amorphous 87SnO2-9.6Ga2O3-3.4In2O3 (mol%) | ML-r²SCAN with HSE06's shift (remark: a learned potential made the glass; this method failed a lab check) | predicted optical gap E_opt from Tauc extrapolation: 2.26 eV
amorphous Zr58Mg36Nb6 oxide | ML-r²SCAN with HSE06's shift (remark: a learned potential made the glass; this method failed a lab check) | predicted optical gap E_opt from Tauc extrapolation: 4.83 eV
amorphous Pb12Sb4Te75S9 | ML-r²SCAN with HSE06's shift (remark: a learned potential made the glass; this method failed a lab check) | predicted optical gap E_opt from Tauc extrapolation: 0.53 eV
amorphous Zn42Cu25Ge22Sn11 oxide | ML-r²SCAN with HSE06's shift (remark: a learned potential made the glass; this method failed a lab check) | predicted optical gap E_opt from Tauc extrapolation: 2.82 eV
amorphous Sn60In16Ge16Ag8 oxide | ML-r²SCAN with HSE06's shift (remark: a learned potential made the glass; this method failed a lab check) | predicted optical gap E_opt from Tauc extrapolation: 2.24 eV
amorphous P17S59Se24 | ML-r²SCAN with HSE06's shift (remark: a learned potential made the glass; this method failed a lab check) | predicted optical gap E_opt from Tauc extrapolation: 2.13 eV
amorphous 72.6SiO2-18.5Ta2O5-8.9Al2O3 (mol%) | ML-r²SCAN with HSE06's shift (remark: a learned potential made the glass; this method failed a lab check) | predicted optical gap E_opt from Tauc extrapolation: 5.17 eV
amorphous 51.5Ga2O3-31.8SiO2-16.7BaO (mol%) | ML-r²SCAN with HSE06's shift (remark: a learned potential made the glass; this method failed a lab check) | predicted optical gap E_opt from Tauc extrapolation: 4.07 eV
amorphous Hf0.48Zr0.41Sc0.11O0.464N0.987 | ML-r²SCAN with HSE06's shift (remark: a learned potential made the glass; this method failed a lab check) | predicted optical gap E_opt from Tauc extrapolation: 2.85 eV
amorphous Si17Se49S34 | ML-r²SCAN with HSE06's shift (remark: a learned potential made the glass; this method failed a lab check) | predicted optical gap E_opt from Tauc extrapolation: 1.88 eV
amorphous 70TiO2-23SiO2-7GeO2 (mol%) | ML-r²SCAN with HSE06's shift (remark: a learned potential made the glass; this method failed a lab check) | predicted optical gap E_opt from Tauc extrapolation: 4.24 eV
amorphous 37.3Li2O-59.2MgO-3.5In2O3 (mol%) | ML-r²SCAN with HSE06's shift (remark: a learned potential made the glass; this method failed a lab check) | predicted optical gap E_opt from Tauc extrapolation: 3.99 eV
amorphous Zr32Te48Se20 | ML-r²SCAN with HSE06's shift (remark: a learned potential made the glass; this method failed a lab check) | predicted optical gap E_opt from Tauc extrapolation: 1.29 eV
amorphous Ag75Si14In11 oxide | ML-r²SCAN with HSE06's shift (remark: a learned potential made the glass; this method failed a lab check) | predicted optical gap E_opt from Tauc extrapolation: 2.09 eV
amorphous Sn11Se89 | ML-r²SCAN with HSE06's shift (remark: a learned potential made the glass; this method failed a lab check) | predicted optical gap E_opt from Tauc extrapolation: 1.35 eV
amorphous Ge50As15B4Te31 | ML-r²SCAN with HSE06's shift (remark: a learned potential made the glass; this method failed a lab check) | predicted optical gap E_opt from Tauc extrapolation: 0.40 eV
amorphous In9Se59Te22S10 | ML-r²SCAN with HSE06's shift (remark: a learned potential made the glass; this method failed a lab check) | predicted optical gap E_opt from Tauc extrapolation: 0.97 eV
amorphous Zr62Ti24La14 oxide | ML-r²SCAN with HSE06's shift (remark: a learned potential made the glass; this method failed a lab check) | predicted optical gap E_opt from Tauc extrapolation: 4.49 eV
amorphous 59PbO-36TiO2-5TeO2 (mol%) | ML-r²SCAN with HSE06's shift (remark: a learned potential made the glass; this method failed a lab check) | predicted optical gap E_opt from Tauc extrapolation: 3.34 eV
amorphous B46Si41Co13 oxide | ML-r²SCAN with HSE06's shift (remark: a learned potential made the glass; this method failed a lab check) | predicted optical gap E_opt from Tauc extrapolation: 5.54 eV
amorphous Ge27In7Te66 | ML-r²SCAN with HSE06's shift (remark: a learned potential made the glass; this method failed a lab check) | predicted optical gap E_opt from Tauc extrapolation: 0.53 eV
amorphous Sb41Te39S20 | ML-r²SCAN with HSE06's shift (remark: a learned potential made the glass; this method failed a lab check) | predicted optical gap E_opt from Tauc extrapolation: 0.84 eV
amorphous Hf0.5Y0.26Al0.24O0.751N0.666 | ML-r²SCAN with HSE06's shift (remark: a learned potential made the glass; this method failed a lab check) | predicted optical gap E_opt from Tauc extrapolation: 3.50 eV
amorphous Zn50Sn24Si15W11 oxide | ML-r²SCAN with HSE06's shift (remark: a learned potential made the glass; this method failed a lab check) | predicted optical gap E_opt from Tauc extrapolation: 3.48 eV
amorphous Sb69B20Li11 oxide | ML-r²SCAN with HSE06's shift (remark: a learned potential made the glass; this method failed a lab check) | predicted optical gap E_opt from Tauc extrapolation: 3.29 eV
amorphous La43Na41Ba16 oxide | ML-r²SCAN with HSE06's shift (remark: a learned potential made the glass; this method failed a lab check) | predicted optical gap E_opt from Tauc extrapolation: 4.09 eV
amorphous 47.1Ta2O5-30.9SrO-22.1TiO2 (mol%) | ML-r²SCAN with HSE06's shift (remark: a learned potential made the glass; this method failed a lab check) | predicted optical gap E_opt from Tauc extrapolation: 4.52 eV
amorphous 88Ta2O5-12Bi2O3 (mol%) | ML-r²SCAN with HSE06's shift (remark: a learned potential made the glass; this method failed a lab check) | predicted optical gap E_opt from Tauc extrapolation: 4.50 eV
amorphous Zr47Ca16Te15S22 | ML-r²SCAN with HSE06's shift (remark: a learned potential made the glass; this method failed a lab check) | predicted optical gap E_opt from Tauc extrapolation: 2.52 eV
amorphous As48Sn9S43 | ML-r²SCAN with HSE06's shift (remark: a learned potential made the glass; this method failed a lab check) | predicted optical gap E_opt from Tauc extrapolation: 1.28 eV
amorphous 69.3SiO2-30.7Nb2O5 (mol%) | ML-r²SCAN with HSE06's shift (remark: a learned potential made the glass; this method failed a lab check) | predicted optical gap E_opt from Tauc extrapolation: 4.59 eV
amorphous Sr63Ca24Al13 oxynitride with 59% N | ML-r²SCAN with HSE06's shift (remark: a learned potential made the glass; this method failed a lab check) | predicted optical gap E_opt from Tauc extrapolation: 2.36 eV